Neural-network predictions for known or invented materials

compound	space group	theory	modulus of rigidity [GPa]
Ru₂FeNiB₂ (ruthenium iron nickel boride)	P3̄m1	ML-DFT (r2SCAN)	118
TiZn2	P63/mmc	ML-DFT (r2SCAN)	79
Ti-Sr-Al compound Ti₃Sr₄Al₂	P6₃/mcm	ML-DFT (r2SCAN)	18.6
Zr₆ZnGe₂ (zirconium zinc germanide)	P6̄2m	ML-DFT (r2SCAN)	65
Tc6Pd23	Pc	ML-DFT (r2SCAN)	69
Cs₂Co₃S₄ (cesium cobalt sulfide)	Ibam	ML-r²SCAN+rVV10	21.4
GdB₃O₆	Ibam	ML-DFT (r2SCAN)	61
SrInGa2	Cm	ML-DFT (PBEsol)	27.2
PbTaAlSrO₆	P4/m	ML-DFT (PBEsol)	94
CdBe₂Te₃ (cadmium beryllium telluride)	Cmc2₁	ML-DFT (r2SCAN)	28.9
AgAu₂GeSe₄	I222	ML-r²SCAN+rVV10	10.5
Sc₆AgBIr₂Pb	P4mm	ML-r²SCAN+rVV10	49
Ca-Tb-Mn-Al compound Ca₃TbMn₄Al₈	P4̄m2	ML-DFT (r2SCAN)	48.3
Gd₂MoO₆ (gadolinium molybdenum oxide)	P2₁2₁2₁	ML-DFT (r2SCAN)	56
BiZrGe₂O₈	I4̄m2	ML-DFT (r2SCAN)	72
Mg₃ZnO₄ (magnesium zinc oxide)	Pm3̄m	ML-DFT (r2SCAN)	118